Approximate values: calculated results with some random noise added.

With exchange and correlation described by approximate r²SCAN+rVV10 with HSE06 band edges, the valence-band edge of Fe2O3 above that of SrCaSn for Fe2O3(0001) on top of SrCaSn(001) is about -2.56 eV.
If you need the valence-band edge of Cd2GeAs4 above that of BaS for Cd2GeAs4(001) on top of BaS(100), approximate r²SCAN+rVV10 with HSE06 band edges gives about 1.10 eV.
Our approximate r²SCAN+rVV10 with HSE06 band edges estimate of the valence-band edge of Ar above that of SrMg2Sb2 for Fm-3m Ar(111) on P-3m1 SrMg2Sb2(0001) is -7.56 eV.
Checked the approximate r²SCAN+rVV10 with HSE06 band edges valence-band edge of Bi2In4S9 above that of Sr3P4 for Bi2In4S9(001) on top of Sr3P4(010) and got -0.8 eV.
The value we adopt for the approximate r²SCAN+rVV10 with HSE06 band edges valence-band edge of MoSe2 above that of Tb2O2Te of P63/mmc MoSe2(0001) on I4/mmm Tb2O2Te(101) (remark: 4f levels left out) is -0.69 eV.
The entry for Ta3N5(110) on top of CaWO4(001) records the approximate r²SCAN+rVV10 with HSE06 band edges valence-band edge of Ta3N5 above that of CaWO4 as 2.9 eV.
